Crystal	Space group	System	Functional	Activation energy for migration [eV]
radium carbonate	Pnma	V_Ra migration, ion charge: 2, path: the easiest	ML-r2SCAN on a learned potential's paths	1.0
ScInAl₂O₆	P-3m1	V_O migration, ion charge: -2, path: the easiest	ML-r2SCAN on a learned potential's paths	1.3
PtGe₂S	P2₁/c	V_Pt migration, path: the easiest	ML-r2SCAN+rVV10 on a learned potential's paths	2.3
Pt₂IrO₆	Pbcn	V_O migration, ion charge: -2, path: the easiest	ML-HSE06 on a learned potential's paths	2.1
Hf₂Mg₅Al₈GeN₁₅	C2/c	V_Mg migration, ion charge: 3, path: the easiest	ML-HSE06 on a learned potential's paths	2.1
Y₅Mg₄Ag	P4/mmm	V_Y migration, path: the easiest	ML-r2SCAN on a learned potential's paths	0.7
Li₄V₂O₇	P2₁2₁2₁	v_O migration, ion charge: -2, path: the easiest	ML-HSE06 on a learned potential's paths	0.6
Eu(OH)I	C2/m	V_O migration, ion charge: -2, path: the easiest	ML-HSE06 on a learned potential's paths	1.0
Mn₄Zn₃Ga	Im-3m	Zn interstitial migration, path: the easiest	ML-r2SCAN on a learned potential's paths	0.2
As₂P₄O₁₅	P2₁/m	V_O migration, ion charge: -2, path: the easiest	ML-HSE06 on a learned potential's paths	1.0
Sr₆La₃Mn₂Ga₁₅Pt₄	P31m	Pt interstitial migration, path: the easiest	ML-r2SCAN on a learned potential's paths	1.0
chalcopyrite silver indium telluride	-	V_Ag migration, ion charge: 1, path: the easiest	ML-HSE06 on a learned potential's paths	0.8